Rough figures, taken from calculations and perturbed at random

A La–Zr defect pair (LaHf–ZrHf) in monoclinic hafnium dioxide was studied in approximate HSE06 (remark: the host may rearrange around La_Hf(+2)), where its E_b for La_Hf[2+] + Zr_Hf[0] → (La_Hf–Zr_Hf)[2+] (energy cost of separating the pair) equals 0.13 eV.

A Si–Ti defect pair (SiAl–TiAl) in sapphire (aluminium oxide) was studied in approximate HSE06, where its E_b for Si_Al[1+] + Ti_Al[1+] → (Si_Al–Ti_Al)[2+] (energy cost of separating the pair) equals -0.35 eV.